Values estimated by a neural network for possibly hypothetical materials (not calculations)

When Fe13Ni2P2PdRh4 (P4mm, #99) is calculated with ML-r²SCAN, the bulk modulus is 188 GPa.
When SnAuAc (F-43m, #216) is calculated with ML-r²SCAN, the bulk modulus is 67 GPa.
When Ba7V4Rh4S24 (Pm-3m) is calculated with ML-r²SCAN, the bulk modulus is 54 GPa.
When Gd2Si7 (P42/mmc, #131) is calculated with ML-r²SCAN, the bulk modulus is 90 GPa.
We ran ML-r²SCAN+rVV10 on SnC6As2F18Cl4 (P-1, #2) and found that its bulk modulus is 11 GPa.
We ran ML-r²SCAN+rVV10 on Bi6SnLa20Te8 (Pmm2, #25) and found that its bulk modulus is 55 GPa.
We ran ML-r²SCAN+U on Be4AgO4F (P-3m1, #164) and found that its bulk modulus is 179 GPa.
When WLa2CaO7 (P21/c, #14) is calculated with ML-r²SCAN+rVV10, the bulk modulus is 127 GPa.
We ran ML-r²SCAN+U on Ni4Na2I3Br9 (P21/c, #14) and found that its bulk modulus is 17 GPa.
We ran ML-r²SCAN+rVV10 on AuGa2Te4 (P-42m) and found that its bulk modulus is 40 GPa.
We ran ML-r²SCAN on NASICON-type sodium zirconium arsenate and found that its bulk modulus is 89 GPa.
We ran ML-r²SCAN on Rh3Er2Ge (R-3m, #166) and found that its bulk modulus is 158 GPa.